{"formula": "MgMo3O12Ti", "sg": "R3c, #161", "xc": "ML-r2SCAN", "estimated direct-gap volume deformation potential a_V [eV]": -1.14}
{"formula": "Ga4HgS7", "sg": "Pmn21, #31", "xc": "ML-r2SCAN and r2SCAN+rVV10", "ε_ion": 4.7}
{"formula": "hafnium disilicide (021) on top of manganese titanate (10-14)", "xc": "ML-r2SCAN+rVV10", "d_min (film–substrate) [Å]": 1.66}
{"formula": "Ag2MgSnS4", "sg": "Pc", "case": "Ag vacancy", "xc": "ML-HSE06", "remark": "further charges may be stable", "E_c − ε(0/-) [eV]": 1.83}